Y₂FeCrO₆ (#14) was studied in ML-G0W0 with spin-orbit coupling, where its predicted electronic band gap equals 2.74 eV.
CoAl (110) in contact with ZrO₂ (110) (polar orthorhombic hafnia type) was studied in ML-r2SCAN+rVV10 with HSE06 band edges, where its barrier height Φ_Bn equals 1.93 eV.
Within ML-r2SCAN+rVV10 with HSE06 band edges, orthorhombic HfSi (001) on tetragonal PoO₂ (110) (remark: this method failed a lab check) is found to have a barrier height Φ_Bn of 0.96 eV.
The point defect As_Te in NaZn₂GaTe₄ (#121) was studied in ML-HSE06 (remark: further charges may be stable), where its ε(1-/0) − E_v equals 0.46 eV.
Within ML-r2SCAN on a learned potential's paths, lithium vacancy migration in LiBi₃O₈ (#225) (path: the easiest) is found to have an E_mig of 1.23 eV.
Within ML-r²SCAN, a dilute solid solution of aluminum in Y (#225) is found to have a solution energy referenced to the solute's elemental chemical potential of -0.68 eV.
Within ML-r2SCAN with hybrid band edges, amorphous Hf0.6Nb0.4O2.2 on monolayer MoS2 (remark: a learned potential made the glass; this method failed a lab check) is found to have a ΔE_c (barrier for electrons) of 1.15 eV.
ordered K₀.₅Rb₁.₅LiInSb₂ (#6) was studied in ML-r2SCAN+rVV10, where its electron effective mass equals 0.227 m_0.
La₃CuAu₃Ge₂ (#189) was studied in ML-r²SCAN, where its predicted electronic band gap equals 0.00 eV.
Within ML-r²SCAN, Na₆CaTe₄ (#115) is found to have a formation energy from the elements of -1.23 eV per atom.
Within ML-r²SCAN, Ga₂P₂HF (#31) is found to have a r2SCAN electronic dielectric constant of 5.73.
a Mg₂CdBe₂Te₅(100) slab (#5) (from the bulk band edges) was studied in ML-r2SCAN+rVV10, where its E_vac − E_VBM equals 5.79 eV.